Machine-learning estimates, not calculations

Hf at a site normally held by Zn adjacent to an extra K atom between lattice sites in cubic ZnSe was studied in ML-HSE06 (remark: shallow levels aren't counted), where its thermodynamic +2/+1 level above the valence band equals 1.66 eV. Sn at a site normally held by Hf next to substitutional Al on the Hf site in polar orthorhombic HfO2 was studied in ML-estimated HSE06 (remark: shallow levels aren't counted), where its energy of the 0/-1 transition above the valence band top equals 1 eV. The C_La substitutional defect paired with W on the Al sublattice at nearest-neighbour distance in rhombohedral LaAlO3 was studied in estimated HSE06 (remark: shallow levels aren't counted), where its thermodynamic charge transition level (-2/-3) from the valence band equals 4.55 eV. Within estimated HSE06, the nearest-neighbour configuration of Al at a site normally held by Mo and P occupying one S site in bulk 2H-MoS2 (remark: shallow levels aren't counted) is found to have a ε(0/-1) − E_V of 0.21 eV. Within ML-predicted HSE06, a complex of Al at a C site and K at a C site in 4H-SiC (remark: shallow levels aren't counted) is found to have a transition level for -1/-2 relative to the VBM of 1.98 eV. Within estimated HSE06, the W_Al substitutional defect directly beside a single K interstitial in wurtzite AlN (remark: shallow levels aren't counted) is found to have a transition level above valence band (+1/0) of 4.13 eV. In on Zr's site next to interstitial Cl in monoclinic ZrO2 [P21/c] was studied in surrogate HSE06 (remark: shallow levels aren't counted), where its energy of the +1/0 transition above the valence band top equals 0.94 eV. Ca on Ga's site next to Na on Ga's site in hexagonal GaN was studied in estimated HSE06 (remark: shallow levels aren't counted), where its E(-2/-3) − E_VBM equals 1.92 eV. Within ML-estimated HSE06, C substituting for N next to a K atom at an interstitial site in bulk hexagonal BN (remark: shallow levels aren't counted) is found to have a E(+1/0) − E_VBM of 1.13 eV. Within ML-estimated HSE06, Fe on Al's site next to Ga on Al's site in sapphire (Al2O3) (remark: shallow levels aren't counted) is found to have a ε(+2/+1) − E_V of 0.51 eV. A complex of substitutional Nb on the Ge site and Si occupying one Ge site at nearest-neighbour separation in quartz-type GeO2 was studied in ML-estimated HSE06 (remark: shallow levels aren't counted), where its transition level for +1/0 relative to the VBM equals 4.55 eV. Within ML-estimated HSE06, Al on Sn's site next to P on O's site in rutile SnO2 (remark: shallow levels aren't counted) is found to have a +4/+2 level relative to the VBM of 1.59 eV. Interstitial Li next to interstitial vanadium (V, which isn't a vacancy) in diamond cubic Si [Fd-3m] was studied in estimated HSE06 (remark: shallow levels aren't counted), where its (2+/+) CTL above the VBM equals 0.53 eV. A complex of Al on the Zn site and substitutional W on the Zn sublattice in zinc-blende ZnS was studied in ML-estimated HSE06 (remark: shallow levels aren't counted), where its (+2/+1) level measured from the valence band maximum equals 1.66 eV. The Y_B-V_B pair in cubic BAs [F-43m] was studied in ML-predicted HSE06 (remark: shallow levels aren't counted), where its transition level above valence band (-1/-2) equals 1.31 eV. Within ML-HSE06, the Zn-on-Si substitution in the first coordination shell of one Mo atom in place of a host Si atom in hafnon, HfSiO4 (remark: shallow levels aren't counted) is found to have a transition level above valence band (+2/+1) of 0.72 eV. Ag in place of one Zn atom next to a missing Zn atom in zincite (ZnO) was studied in estimated HSE06 (remark: shallow levels aren't counted), where its ε(+1/0) − E_V equals 0.39 eV. Within ML-estimated HSE06, the P_Se-Sr_W complex in bulk 2H-WSe2 (remark: shallow levels aren't counted) is found to have a +1/0 level, VBM-referenced of 0.21 eV. Within surrogate HSE06, a complex of iron at a lanthanum site and phosphorus in place of one lanthanum atom in hexagonal La2O3 (remark: shallow levels aren't counted) is found to have a -3/-4 level relative to the VBM of 4.82 eV. Within ML-predicted HSE06, the nearest-neighbour configuration of the Ca_Si substitutional defect and B on the Si sublattice in β-Si3N4 (remark: shallow levels aren't counted) is found to have a thermodynamic 0/-1 level above the valence band of 1.16 eV. Ga on O's site next to Ga on O's site in α-quartz SiO2 was studied in ML-predicted HSE06 (remark: shallow levels aren't counted), where its transition level above valence band (0/-1) equals 5.63 eV. Within surrogate HSE06, the nearest-neighbour pair of Si occupying one O site and a single O interstitial in rutile TiO2 [P42/mnm] (remark: shallow levels aren't counted) is found to have a (-2/-3) level measured from the valence band maximum of 3.16 eV. Within ML-estimated HSE06, the In_Hf-Lu_Hf pair in HfZrO4 [Pc] (an ordered alloy) (remark: shallow levels aren't counted) is found to have a ε(0/-2) above the valence band maximum of 1.11 eV. Within ML-predicted hybrid DFT (HSE06), a defect pair of the vanadium interstitial and As at the O position in monoclinic Ga2O3 (remark: shallow levels aren't counted) is found to have a (+1/+2) defect level above the top of the valence band of 2.56 eV. A complex of rhenium replacing a tungsten atom and a missing sulfur atom in tungstenite (WS2) [P63/mmc] was studied in surrogate HSE06 (remark: shallow levels aren't counted), where its 0/-1 level, VBM-referenced equals 1.04 eV. A complex of substitutional K on the Cd sublattice and a Na_Cd substitution in zinc-blende CdTe was studied in ML-HSE06 (remark: shallow levels aren't counted), where its -1/-2 level, VBM-referenced equals 0.28 eV. Within estimated HSE06, substitutional Al on the Y sublattice next to P at an Y site in cubic Y2O3 [Ia-3] (remark: shallow levels aren't counted) is found to have a E(-2/-3) − E_VBM of 5.3 eV.